Estimates for ideal, clean interfaces

IrO2(110) [P4_2/mnm] covered by V3B4(001) [Immm] by ML-predicted r2SCAN+rVV10 → interface separation energy 4.5 J/m2
HgIn(01-12) [R-3m] covered by YIr2(111) [Fd-3m] by ML-predicted r2SCAN+rVV10 → interface separation energy 2.9 J/m2
MoSi2(001) [I4/mmm] covered by SrGa4(101) [I4/mmm] by ML-predicted r2SCAN+rVV10 → interface separation energy 1.9 J/m2
LaBO3(101) [Pnma] covered by CaMg2As2(0001) [P-3m1] by ML-predicted r2SCAN+rVV10 → interface separation energy 0.8 J/m2
LuIr2(110) [Fd-3m] covered by Ti3Ge(110) [I-4] by ML-predicted r2SCAN+rVV10 → interface separation energy 4.4 J/m2
RbN3(001) [I4/mcm] covered by V(100) [Im-3m] by ML-predicted r2SCAN+rVV10 (remark: this method failed a lab check: work of separation) → interface separation energy 1.9 J/m2
Pm-3m LaPd3(111) on P63/mmc Ru(0001) by ML-predicted r2SCAN+rVV10 → interface separation energy 3.3 J/m2
ZnSiN2(010) [Pna2_1] covered by KPrO2(10-14) [R-3m] by ML-predicted r2SCAN+rVV10 → interface separation energy 1.6 J/m2
TaSi2(0001) [P6_422] covered by VRh3(111) [Pm-3m] by ML-predicted r2SCAN+rVV10 → interface separation energy 5.4 J/m2
AlB2(0001) [P6/mmm] covered by Ta2Si(101) [I4/mcm] by ML-predicted r2SCAN+rVV10 → interface separation energy 4 J/m2
P6/mmm AlB2(10-11) on Pm-3m KZnF3(110) by ML-predicted r2SCAN+rVV10 (remark: this method failed a lab check: work of separation) → interface separation energy 1.2 J/m2
Ir(001)/ZrC(001) (rock salt type) by ML-predicted r2SCAN+rVV10 (remark: this method has passed no lab check, and failed one on pairs that react) → work of interfacial separation per unit area 3.9 J/m2